Machine-learning estimates, not calculations

Compound; System; Method; Migration energy [eV]
SiC; Ta(i) in charge state 0, 3C; estimated r2SCAN; 1.62